# Predictions of a model fitted to DFT for materials that may not exist (not first-principles results)

Formula; Symmetry; Case; Theory; Result
NiSi3; P-3m1; -; ML-r²SCAN; αs (opaque sample) 47.0 %
Sr4BiSe2; #141; -; ML-r2SCAN+rVV10; smallest intraband plasma frequency 0.65 eV
Mg4WN4Cl2 (100) surface; #11; from the bulk band edges; ML-HSE06; CBM depth below vacuum 2.48 eV
KSbTe2; P-1; -; ML-r2SCAN and r2SCAN+rVV10; refraction index 2.95